Throughout this document, values are a machine-learned model's estimates of what the named functional would produce, not calculations or measurements. Some random noise has been added.

For a system consisting of Al(111) deposited over sulfur at 0.56 monolayer coverage on B-terminated ZrB2(0001) (remark: not checked against measurements), the ML-predicted DFT (r2SCAN) interfacial work of separation is 0.5 J m-2.
Density functional theory with ML-predicted r²SCAN+rVV10 puts the work of adhesion (energy per area to part the interface into relaxed surfaces, leaving the impurity where the energy is lower) for the interface between Rh(001) and quartz-type SiO2(0001) containing oxygen at an areal density of 11.7 nm^-2 (remark: this method failed a lab check: a work of adhesion's change between two substrates) at 0.4 J m-2.
This section concerns Pd(111) in contact with Pt-terminated PtCoO2(0001) across an interface containing chlorine at 1/4 monolayer coverage (remark: not checked against measurements), whose relaxed work of separation in ML-predicted DFT (r2SCAN) is 1.4 J m-2.
ML-predicted DFT (r2SCAN) | the RuAl(110)/LaScO3(001) boundary decorated with silicon at 11.8 atoms per nm² (remark: not checked against measurements) | work of separation | 1.8 J m-2
Note that the ML-predicted r²SCAN+rVV10 relaxed film-substrate work of separation for the Cd(0001)/zinc blende-type SiC(110) interface after the addition of 13.1 atoms/nm² of hydrogen (remark: this method failed its lab check) is 0.58 J m-2.
In the case of Ta2C(01-11) covered first with 9.3e14 manganese atoms per square centimetre and then with NiAl(110) (remark: not checked against measurements), the relaxed film-substrate work of separation from ML-predicted DFT (r2SCAN) is about 3.3 J m-2.
